Estimated by a model fitted to DFT

Within ML-estimated r²SCAN+rVV10, cubic PbTe(110) on hexagonal BeO(0001)B is found to have a work of separation of 0.6 J m⁻².
Within ML-estimated r²SCAN+rVV10, fcc Cu(110) on rock-salt NbN(100) is found to have a work of separation of 2 J m⁻².
cubic Pd₁₆S₇(110) on cubic GaN(110) was studied in ML-estimated r²SCAN+rVV10 (remark: this method failed a lab check: work of separation), where its work of separation equals 2 J m⁻².
hexagonal TiSe(10-10) on monoclinic HgCdO₂(11-1) was studied in ML-estimated r²SCAN+rVV10 (remark: this method failed a lab check: work of separation), where its work of separation equals 2.6 J m⁻².
Within ML-estimated r²SCAN+rVV10, tetragonal TiAl(101) on orthorhombic Ag₅SbS₄(110) (remark: this method failed a lab check: work of separation) is found to have a work of separation of 2.4 J m⁻².
CdI2-type PdTe₂(0001) on orthorhombic BaZnOS(110) was studied in ML-estimated r²SCAN+rVV10 (remark: this method failed a lab check: work of separation), where its work of separation equals 0.6 J m⁻².
Within ML-estimated r²SCAN+rVV10, trigonal BaMg₂Sb₂(0001) on trigonal SiO₂(10-10) is found to have a work of separation of 2 J m⁻².
the Na(110)–LaScO₃(100) interface was studied in ML-estimated r²SCAN+rVV10 (remark: this method failed a lab check: a work of adhesion's change between two substrates), where its work of separation equals 0.7 J m⁻².
Within ML-estimated r²SCAN+rVV10, 1T-PtTe₂(0001) on fcc Cu(100) is found to have a work of separation of 1.5 J m⁻².
the Cr(110)–Si-terminated Mo₅Si₃(110) interface was studied in ML-estimated r²SCAN+rVV10 (remark: this method has passed no lab check, and failed one on pairs that react), where its work of separation equals 3.9 J m⁻².
Pt(111) on TiC(001) (rock salt structure) was studied in ML-estimated r²SCAN+rVV10 (remark: this method has passed no lab check, and failed one on pairs that react), where its work of separation equals 3.2 J m⁻².
the TiN(001)–V-terminated V₃Si(001) interface was studied in ML-estimated r²SCAN+rVV10 (remark: this method has passed no lab check, and failed one on pairs that react), where its work of separation equals 2.8 J m⁻².
Pnma CoB(210) on Fm-3m MgSe(100) was studied in ML-estimated r²SCAN+rVV10 (remark: this method failed a lab check: work of separation), where its work of separation equals 1.2 J m⁻².
Within ML-estimated r²SCAN+rVV10, CsCl-type TiTc(111) on hexagonal BN(0001) (remark: this method failed a lab check: work of separation) is found to have a work of separation of 0.9 J m⁻².
Within ML-estimated r²SCAN+rVV10, CrSi2-type NbGe₂(10-10) on NiAs-type RhTe(10-10) is found to have a work of separation of 2 J m⁻².
P4/mbm Nb3B2(111) on P-31m Ta2N(11-2-1) was studied in ML-estimated r²SCAN+rVV10, where its work of separation equals 5.1 J m⁻².